ML estimates (not simulated directly).

Q: What does ML-HSE06 give for Te vacancy in Ag2GaInTe4 in I-4 (remark: further charges may be stable)?
A: The acceptor ionization energy (-1/0) is 0.79 eV.

Task: estimate the ML-HSE06 result for a carbon-for-oxygen substitution in rhombohedral ZnMgOSe in R3m (remark: further charges may be stable).
Answer: acceptor ionization energy (-1/0) 1.69 eV

Q: What does ML-PBE0 give for N on O's site in GeO2 in P3121 (remark: further charges may be stable)?
A: The acceptor ionization energy (-1/0) is 3.97 eV.

Q: What does ML-r2SCAN with HSE06 band edges give for a vanadium-for-beryllium substitution in orthorhombic BeCdS2 in Pna2_1 (remark: further charges may be stable)?
A: The acceptor ionization energy (-1/0) is 3.65 eV.

Q: What does ML-DD-RSH-CAM give for the arsenic vacancy in trigonal BeKAs in P-3m1 (remark: further charges may be stable)?
A: The acceptor ionization energy (-1/0) is 2.34 eV.

Task: estimate the ML-DD-RSH-CAM result for the antimony vacancy in tetragonal Zn2GeSiSb4 in I-4 (remark: further charges may be stable).
Answer: acceptor ionization energy (-1/0) 0.17 eV

Q: What does ML-HSE06 give for the sulfur vacancy in cubic Mg6TlNaS8 in Fm-3m (remark: further charges may be stable)?
A: The acceptor ionization energy (-1/0) is 2.01 eV.

Task: estimate the ML-HSE06 result for a lithium-for-mercury substitution in monoclinic HgCu2SiTe2S2 in C2 (remark: further charges may be stable).
Answer: acceptor ionization energy (-1/0) 0.04 eV

Task: estimate the ML-HSE06 result for a carbon-for-phosphorus substitution in tetragonal BeLiP in P4/nmm (remark: further charges may be stable).
Answer: acceptor ionization energy (-1/0) 0.01 eV

Task: estimate the ML-PBE0 result for a nitrogen-for-oxygen substitution in monoclinic Ta3NaK2Ge3O15 in Cm (remark: further charges may be stable).
Answer: acceptor ionization energy (-1/0) 2.57 eV

Q: What does ML-r2SCAN with HSE06 band edges give for a magnesium-for-aluminum substitution in tetragonal AlCuSr2O3Te in P4/nmm (remark: further charges may be stable)?
A: The acceptor ionization energy (-1/0) is 0.09 eV.

Task: estimate the ML-r2SCAN with HSE06 band edges result for a carbon-for-oxygen substitution in orthorhombic SnO2 (stannic oxide) in Pbcn (remark: further charges may be stable).
Answer: acceptor ionization energy (-1/0) 3.02 eV

Q: What does ML-r2SCAN with HSE06 band edges give for a lithium-for-samarium substitution in rhombohedral SmAg3O3 in R-3c (remark: further charges may be stable; 4f levels left out)?
A: The acceptor ionization energy (-1/0) is 0.48 eV.

Task: estimate the ML-r2SCAN+rVV10 with HSE06 band edges result for Mg on Al's site in AlAs in F-43m (remark: further charges may be stable).
Answer: acceptor ionization energy (-1/0) 0.14 eV

Q: What does ML-HSE06 give for a magnesium-for-indium substitution in hexagonal InP (indium(III) phosphide) in P6_3mc (remark: further charges may be stable)?
A: The acceptor ionization energy (-1/0) is 0.05 eV.

Q: What does ML-r2SCAN with HSE06 band edges give for N on O's site in AuAsO4 in C2/c (remark: further charges may be stable)?
A: The acceptor ionization energy (-1/0) is 2.82 eV.